Machine-learning estimates, not calculations

Q: What does ML-estimated r²SCAN give for H_i migration in GaN (gallium mononitride) (singly negative)?
A: The migration barrier is 1.66 eV.